Neural-network predictions for materials that may not exist (not calculations)

| compound | space group | system | method | remark | acceptor ionization energy (0/-1) [eV] |
|---|---|---|---|---|---|
| KCdP3O9 | #188 | Sm incorporated on the Cd sublattice (Sm_Cd) | ML-hybrid DFT (HSE06) | further charges may be stable; 4f levels left out | 5.60 |
| tin tantalum oxide (SnTa2O6) | #15 | Ti incorporated on the Ta sublattice (Ti_Ta) | ML-hybrid DFT (HSE06) | further charges may be stable | 0.38 |
| BaGeTeO6 | #149 | N incorporated on the Te sublattice (N_Te) | ML-hybrid DFT (HSE06) | further charges may be stable | 2.33 |
| HgZnS2 | Pmn21 | Na on Hg's site | ML-hybrid DFT (HSE06) | further charges may be stable | 0.03 |
| potassium silver arsenide (K3Ag3As2) | #166 | Ge incorporated on the As sublattice (Ge_As) | ML-r2SCAN+rVV10 with HSE06 band edges | further charges may be stable | 0.81 |
| potassium indium chloride (KInCl3) | #147 | vacant Cl site (Va_Cl) | ML-hybrid DFT (HSE06) | further charges may be stable | 2.81 |
| ordered GaSb0.125As0.875 | #216 | Sc incorporated on the Ga sublattice (Sc_Ga) | ML-r2SCAN with HSE06 band edges | further charges may be stable | 1.29 |
| MgHgZn2S4 | I-42m | Li on Zn's site | ML-r2SCAN with HSE06 band edges | further charges may be stable | 0.35 |
| BaZnInAs2 | P21/c | Ba vacancy | ML-hybrid DFT (HSE06) | further charges may be stable | 0.02 |
| double perovskite Ca2ScSbO6 | - | Sc-on-Ca antisite (Sc_Ca) | ML-DD-RSH-CAM | further charges may be stable | 6.30 |
| Ca6Bi2AsP | P21/c | Co on Ca's site | ML-r2SCAN+rVV10 with HSE06 band edges | further charges may be stable | 1.09 |
| terbium erbium silver selenide (TbErAg2Se4) | #35 | Zr incorporated on the Tb sublattice (Zr_Tb) | ML-DD-RSH-CAM | further charges may be stable; 4f levels left out | 2.01 |
| MoSeS | R3m | N on S's site | ML-r2SCAN+rVV10 with HSE06 band edges | further charges may be stable | 0.14 |
| silver aluminum sulfide (AgAlS2) | #122 | Mg incorporated on the Al sublattice (Mg_Al) | ML-r2SCAN with HSE06 band edges | further charges may be stable | 0.43 |
| RbMg7ScGa7N7O9 | #29 | Li incorporated on the Mg sublattice (Li_Mg) | ML-hybrid DFT (HSE06) | further charges may be stable | 0.84 |
| sodium erbium oxide (NaErO2) | #15 | N incorporated on the O sublattice (N_O) | ML-r2SCAN with HSE06 band edges | further charges may be stable; 4f levels left out | 2.54 |